Machine-learning estimates, not calculations

* Rb2O (110)/BiSe2 (100): surrogate r²SCAN+rVV10 work of separation 1.2 J/m²